Properties predicted by machine learning for real and hypothetical materials (not first-principles results).

When Ga$_{0.125}$In$_{0.875}$As/In$_{0.125}$Al$_{0.125}$Ga$_{0.75}$As on InP(001) is calculated with ML-HSE06 + spin-orbit coupling (remark: this method failed a lab check), the barrier height for holes going from In$_{0.875}$Ga$_{0.125}$As to In$_{0.125}$Al$_{0.125}$Ga$_{0.75}$As is 0.05 eV. We ran ML-DFT-r2SCAN on a (110)-oriented surface of Mg$_3$Te (No. 223) and found that its NH$_3$ adsorption energy (r2SCAN) is -0.89 eV. We ran ML-DFT-r2SCAN on LuRu on amorphous HfO2 (remark: a learned potential made the glass) and found that its ideal work of separation with unrelaxed surfaces is 3.56 J m⁻². We ran ML-DFT-HSE06 on Pb$_3$Se$_2$S (No. 63) and found that its estimated band gap is 1.01 eV. When HfZrPb$_2$Se$_6$ (No. 42) is calculated with ML-r2SCAN+rVV10, the heat of formation is -1.17 eV atom⁻¹. When Ta$_3$In$_2$Sb$_2$O$_{11}$ (No. 162) is calculated with ML-DFT-r2SCAN, the bulk modulus K is 39.4 GPa. When Li7Mn5O12 (P-1) is calculated with ML-r2SCAN+U and HSE06, the high-frequency dielectric constant is 4.35. When CsVTeS2 (C2) is calculated with ML-r2SCAN+rVV10, the hole effective mass m$_p$* is 1.24 m_0.